Machine-learning estimates, not calculations

Within ML-estimated HSE, gallium-site zinc paired with an interstitial cobalt atom in gallium(III) arsenide is found to have a binding energy (positive if they attract) (Fermi level at mid-gap) of 0.45 eV.

Within surrogate HSE, silicon-site silver paired with an interstitial sodium atom in α-quartz silicon dioxide is found to have a binding energy (positive if they attract) (Ag_Si(-3) + Na_i(+1) → Ag_Si–Na_i(-2)) of 3.15 eV.